Ga2Mg2Co (I4/mmm) | ML-DFT (r2SCAN) | shear modulus 39.0 GPa
Sr3LaSn2 (Pmc21) | ML-DFT (r2SCAN) | shear modulus 18.1 GPa
orthorhombic ZrFe₂Sn₂F₁₈ (No. 43) | ML-r²SCAN+U | shear modulus 31.4 GPa
trigonal Zn₁₂In₂Sn₁₀Bi₂O₁₃ (No. 156) | ML-r²SCAN+rVV10 | shear modulus 21.5 GPa
monoclinic V₄GaSnC₂ (No. 8) | ML-r²SCAN+rVV10 | shear modulus 103 GPa
La12Ni2Ge3As3Pd2 (P1) | ML-DFT (r2SCAN) | shear modulus 24.0 GPa
cubic Ni₂NbSi (No. 225) | ML-DFT (r2SCAN) | shear modulus 34.7 GPa
orthorhombic CdGeSb₂Cl₅F₅ (No. 57) | ML-DFT (r2SCAN) | shear modulus 8.0 GPa
trigonal CsIrPbH₆ (No. 156) | ML-DFT (r2SCAN) | shear modulus 9.1 GPa
monoclinic LiHgZn₃InS₆ (No. 5) | ML-DFT (r2SCAN) | shear modulus 24.8 GPa
trigonal Li₂ZnHClO₃ (No. 164) | ML-r²SCAN+D4 | shear modulus 17.1 GPa
monoclinic Ca₂LaRhO₆ (No. 14) | ML-DFT (r2SCAN) | shear modulus 48.3 GPa